These calculated values have been blurred a little, so none is exact

Task: estimate the approximate HSE06 result for Si in place of one Zr atom in monoclinic ZrO2.
Answer: transition level above valence band (+1/0) 0.96 eV

Q: What does approximate HSE06 give for the 1NN complex of a vacancy on the O sublattice with the V_Zr defect in HfZrO4 (space group Pc) (an ordered alloy) (remark: the host may rearrange around v_O–v_Zr(+2); a lower state of v_O–v_Zr(+2) may be missing; the host may rearrange around v_O–v_Zr(+1))?
A: The thermodynamic +2/+1 level above the valence band is 1.44 eV.

Q: What does approximate HSE06 give for the Al vacancy in theta-Al2O3 (space group C2/m) (remark: the host may rearrange around v_Al(+1))?
A: The ε(+1/0) above the valence band maximum is 0.79 eV.

Task: estimate the approximate DFT-HSE06 result for a complex of vanadium replacing Si and F at an interstitial site in 4H-carborundum (space group P6_3mc).
Answer: trap level Et − Ev (+/0) 0.81 eV

Q: What does approximate HSE06 give for N at a site normally held by O as a nearest neighbour of one Hf atom in place of a host Si atom in α-quartz SiO2?
A: The +2/+1 thermodynamic level (from VBM) is 1.88 eV.

Q: What does approximate HSE06 give for interstitial H immediately neighbouring the Ti_Mg substitutional defect in MgO (space group Fm-3m)?
A: The thermodynamic charge transition level (+2/+1) from the valence band is 3.31 eV.

Q: What does approximate HSE06 give for Ba on the Hf site next to Sr replacing a Hf atom in baddeleyite-type HfO2?
A: The -2/-4 ionization level above the VBM is 1.91 eV.

Q: What does approximate HSE06 give for substitutional Ca on the Y sublattice paired with substitutional Ge on the Y sublattice in C-type Y2O3 (remark: some electrons of Ca_Y–Ge_Y(-3) may be the host's own)?
A: The -2/-3 ionization level above the VBM is 5.39 eV.

Q: What does approximate HSE06 give for a nearest-neighbor pair of a vacant Mo site and substitutional W on the Mo sublattice in bulk 2H-MoS2?
A: The transition level above valence band (0/-1) is 0.61 eV.

Q: What does approximate HSE06 give for an Al atom occupying a Si site next to a vacancy on the O site in hafnon (HfSiO4)?
A: The thermodynamic charge transition level (-2/-3) from the valence band is 6.55 eV.

Task: estimate the approximate HSE06 result for a hydrogen atom at an interstitial site beside a hydrogen atom at an interstitial site in wurtzite AlN (space group P63mc).
Answer: thermodynamic charge transition level (+2/0) from the valence band 2.32 eV

Q: What does approximate HSE06 give for N substituting for O paired with substitutional Zn on the Ga sublattice in InGaZnO4 (space group P2/m) (an ordered alloy)?
A: The ε(-1/-2) referenced to the valence band edge is 2.76 eV.